ML estimates for materials that may not exist (not simulated directly)

Calculations on amorphous Ge₀.₁₂Se₀.₇S₀.₁₈ with an ML model of a learned potential yield a mass density (ρ) of 3.65 g cm⁻³.